Estimates for ideal, clean interfaces

Crystal; Functional; Remark; Result
Rh(111) bonded to N-terminated Ti3AlN(111); surrogate r²SCAN+rVV10; this method has passed no lab check, and failed one on pairs that react; ideal work of separation (W_sep) 4.45 J/m2
FeNi3(100) on top of SrCl2(111); surrogate r²SCAN+rVV10; this method failed a lab check: work of separation; separation work 0.66 J/m2
Ru(0001) on top of BeS(111)A; surrogate r²SCAN+rVV10; this method failed a lab check: work of separation; separation work 1.67 J/m2
Fm-3m YH2(110) on Cmcm Hf3AlN(021); surrogate r²SCAN+rVV10; -; separation work 1.99 J/m2
CoPt(001) on top of FePt(101); surrogate r²SCAN+rVV10; -; separation work 4.43 J/m2
Hf(10-11) on top of K3P(10-10); surrogate r²SCAN+rVV10; this method failed a lab check: work of separation; separation work 1.14 J/m2
NbB2(0001) on top of NiAl(111); surrogate r²SCAN+rVV10; -; separation work 4.63 J/m2
Y3Ge5(001) on top of Ti8C5(01-12); surrogate r²SCAN+rVV10; -; separation work 2.36 J/m2
Li(100) on top of Ir4Si5(001); surrogate r²SCAN+rVV10; -; separation work 2.43 J/m2
Pm-3m Pd3Sn(110) on Cmcm Ca3VN3(001); surrogate r²SCAN+rVV10; this method failed a lab check: work of separation; separation work 2.24 J/m2
RbTbSe2(11-20) on top of KDyS2(0001); surrogate r²SCAN+rVV10; -; separation work 0.41 J/m2
TiH2(101) on top of Ag3AsS4(110); surrogate r²SCAN+rVV10; this method failed a lab check: work of separation; separation work 1.48 J/m2
Fm-3m NbC(100) on I222 Ag2BaSnS4(001); surrogate r²SCAN+rVV10; this method failed a lab check: work of separation; separation work 0.74 J/m2
PdHg(110) on top of Ho(10-10); surrogate r²SCAN+rVV10; -; separation work 2.89 J/m2
Pm-3m ScPt(111) on Fm-3m HfO2(111); surrogate r²SCAN+rVV10; this method failed a lab check: work of separation; separation work 1.43 J/m2
Ta2C(01-11) on top of WSi2(101); surrogate r²SCAN+rVV10; -; separation work 3.66 J/m2
Ni(111) bonded to C54-type TiSi2(010); surrogate r²SCAN+rVV10; this method has passed no lab check, and failed one on pairs that react; ideal work of separation (W_sep) 4.11 J/m2
tetragonal PbTiO3(210) on top of YSF(10-10); surrogate r²SCAN+rVV10; -; separation work 1.13 J/m2
Pa-3 CoS2(100) on Pnma Ba3GeO(010); surrogate r²SCAN+rVV10; this method failed a lab check: work of separation; separation work 1.18 J/m2
Pd3Sn(110) on top of cubic La2O3(110); surrogate r²SCAN+rVV10; this method failed a lab check: work of separation; separation work 1.55 J/m2
Pnnm CrB4(101) on Pm-3m SrTiO3(100); surrogate r²SCAN+rVV10; this method failed a lab check: work of separation; separation work 1.72 J/m2
ScPt3(110) on top of Ti3AlN(100); surrogate r²SCAN+rVV10; -; separation work 4.98 J/m2
Im-3m Mo(100) on P63/mmc Sm(0001); surrogate r²SCAN+rVV10; -; separation work 3.57 J/m2
MoC(11-20) on top of Pt2Ge(11-21); surrogate r²SCAN+rVV10; -; separation work 3.6 J/m2
Pm-3m TbHg(111) on Fm-3m Pt(100); surrogate r²SCAN+rVV10; -; separation work 4.56 J/m2
BaAgSb(0001) on top of CaCN2(11-20); surrogate r²SCAN+rVV10; -; separation work 0.37 J/m2
Bi(0001) on top of Fe4N(111); surrogate r²SCAN+rVV10; -; separation work 1.97 J/m2
P4/mmm TiAlN2(001) [rock salt (100)] on P-3m1 Co2AlSi2(01-11); surrogate r²SCAN+rVV10; -; separation work 2.26 J/m2
R-3c LaAlO3(11-20) on Fm-3m K2SiF6(110); surrogate r²SCAN+rVV10; -; separation work 0.53 J/m2
Bi(0001) on top of HfB2(10-11); surrogate r²SCAN+rVV10; -; separation work 0.99 J/m2
TbAs(100) on top of Ti(10-10); surrogate r²SCAN+rVV10; -; separation work 2.62 J/m2
Ni3N(10-11) on top of Ca(110); surrogate r²SCAN+rVV10; -; separation work 2.87 J/m2